Approximate values: calculated results with some random noise added.

The entry for Mg$_2$PN$_3$(100) grown on SnO$_2$(101) records the approximate r2SCAN+rVV10 separation work as 2.4 J/m².
Approximate DFT (r2SCAN) predicts the impurity transfer energy from bulk GaAs to bulk Al$_{0.5}$Ga$_{0.5}$As for Sb in place of As at the interface of Al0.5Ga0.5As on GaAs(001) (1.56×10¹⁴ per cm²) to be about 0.1 eV.
Modelling the Si$_{0.5}$Ge$_{0.5}$/Ge(001) heterojunction with an interfacial Ge or Si atom replaced by Se (1.55×10¹⁴ per cm²) (remark: the alloy is an ordered stand-in) with approximate DFT (r2SCAN), one finds that the solute energy relative to the main interface site (Ge site, third atomic layer on the Ge side) is 0.14 eV.
The entry for MoSi2N4 on MgAl2Se4 (remark: this method failed a lab check: barrier for holes) records the approximate r2SCAN+rVV10 with HSE06 band edges valence band offset (MgAl$_2$Se$_4$ relative to MoSi$_2$N$_4$) as 0.22 eV.
Next is the complex formed by silver on the zinc site and aluminum on the zinc site in sphalerite (zinc sulfide), where approximate hybrid DFT (HSE06) puts the pair binding energy (Ag$_\text{Zn}^{0}$ + Al$_\text{Zn}^{+}$ → (Ag$_\text{Zn}$-Al$_\text{Zn}$)$^{+}$, positive means attraction) at about 0.3 eV.
In the case of the Ga$_{0.875}$Al$_{0.125}$As/In$_{0.125}$Ga$_{0.875}$As$_{0.625}$P$_{0.375}$ interface on a (001) Al$_{0.125}$Ga$_{0.875}$As substrate, the conduction band offset (In$_{0.125}$Ga$_{0.875}$As$_{0.625}$P$_{0.375}$ relative to Al$_{0.125}$Ga$_{0.875}$As) from approximate HSE06+SOC is about 0.11 eV.
Going by approximate hybrid DFT (HSE06), the pair binding energy (neutral defects, positive means attraction) for the complex formed by nitrogen on a lattice site and a nitrogen interstitial in c-silicon should be about 2.30 eV.
For a vacancy of Zr next to interstitial H in HfZrO4 (Pc, an ordered alloy) (remark: the host may rearrange around v_Zr–H_i(0); v_Zr(0) can rearrange into a lower defect; the host may rearrange around v_Zr(0); v_Zr can rearrange into a lower defect), the pair binding energy (neutral defects, positive means attraction) expected from approximate hybrid DFT (HSE06) is 5.8 eV.
Approximate hybrid DFT (HSE06) pair binding energy (neutral defects, positive means attraction) for the complex formed by zirconium on the yttrium site and an oxygen monovacancy in bixbyite yttrium oxide: about 0.4 eV.
According to approximate r2SCAN+rVV10 with HSE06 band edges, the valence band offset (ZrNI relative to InSe) for InSe on ZrNI (remark: this method failed a lab check: barrier for holes) equals 1.01 eV.
For the E$_{mig}$ for 3D diffusion of interstitial beryllium (Be$_\text{i}$) diffusion in magnesium oxide (MgO) (Fm$\bar{3}$m, rock-salt, doubly positive), approximate hybrid DFT (HSE06) yields 2.75 eV.
Result for Fm-3m NiSi2(110) on P4/nmm LaSF(001) (remark: this method failed a lab check: a barrier's change between two metals on one substrate), approximate r2SCAN+rVV10 with HSE06 band edges level, hole Schottky barrier: about 2.6 eV.
